These calculated values have been blurred a little, so none is exact

| formula | symmetry | case | theory | remark | result |
|---|---|---|---|---|---|
| fcc Au | - | Ag_Au + V_Au complex | approximate r2SCAN | - | activation energy for migration (in all three dimensions) 0.63 eV |
| Si | - | mobile interstitial S with charge 0, diamond-cubic | approximate r2SCAN | - | migration barrier (in all three dimensions) 1.46 eV |
| CdTe | - | Be interstitial with charge +2, zinc-blende | approximate r2SCAN | - | energy barrier for diffusion (excluding formation) (in all three dimensions) 0.82 eV |
| NiSi2 | Fm-3m | vacancy-mediated Zr diffusion, fluorite-type, on Ni's site, paired with a vacancy of Ni | approximate r2SCAN | In r2SCAN the search met a form with two or more host atoms on other elements' sites, 2.4 eV under the path's top; The r2SCAN search in 96 sites also met a path whose top is at only about 3.2 eV | kinetic barrier to long-range diffusion (at least along [0 1 1]) 3.2 eV |
| bulk 2H-WS2 | - | Mn_i in the 0 charge state, unpaired electrons: 3 | approximate r2SCAN | In r2SCAN, at the highest saddle, 1.0 electrons are in levels that lie above the host's conduction edge or under 0.15 eV below it, so they may be the host's, and the defect may not hold this charge there | migration barrier (within the (0 0 1) plane) 0.51 eV |
| BN | F-43m | Ge_i carrying total charge +2, zinc-blende | approximate r2SCAN | - | migration energy (in all three dimensions) 5.25 eV |
| GaP | F-43m | N migration by the vacancy mechanism, zinc-blende, on P's site, paired with a vacancy of P, charge -1 | approximate r2SCAN | - | energy barrier for diffusion (excluding formation) (in all three dimensions) 1.9 eV |
| ZnO | - | interstitial La, q = +3, wurtzite | approximate r2SCAN | In r2SCAN a form with the displaced host atom further from the guest, or the host further rearranged, lies up to 0.5 eV below the lowest compact form | energy barrier for diffusion (excluding formation) (in all three dimensions) 0.74 eV |